Approximate values from a learned model for real and hypothetical materials (not simulated directly)

SF (C2/m)
functional: ML-DD-r2SCANH with spin-orbit coupling
predicted band gap: 5.02 eV

Sn29Zn5Ba4K2 (R3, no. 146)
functional: ML-GW (G0W0 from r2SCAN)
predicted band gap: 0.69 eV

AgMn6Br8 (Fm-3m, no. 225)
functional: ML-HSE06 hybrid DFT
predicted band gap: 2.83 eV

BiRbO3 (Cmcm, no. 63)
functional: ML-HSE06 hybrid DFT
predicted band gap: 2.11 eV

Zr3Ti3P4N4 (P42/mnm)
functional: ML-HSE06 hybrid DFT
predicted band gap: 0.00 eV

VAg3Se4 (P-43m, no. 215)
functional: ML-evGW0
predicted band gap: 1.92 eV

Mn12Cr3FeAg2O18 (P-1)
functional: ML-HSE06 hybrid DFT
predicted band gap: 1.97 eV

NaBaIrH6 (F-43m)
functional: ML-HSE06 hybrid DFT
predicted band gap: 4.52 eV

Pd7S4 (P21212, no. 18)
functional: ML-HSE06 hybrid DFT
predicted band gap: 0.00 eV

CuSeCl5 (C2, no. 5)
functional: ML-HSE06 hybrid DFT
predicted band gap: 2.02 eV

TaSc3O7 (Cmcm, no. 63)
functional: ML-HSE06 hybrid DFT
predicted band gap: 4.84 eV

Th6PbSe8 (R-3, no. 148)
functional: ML-HSE06 hybrid DFT
predicted band gap: 0.00 eV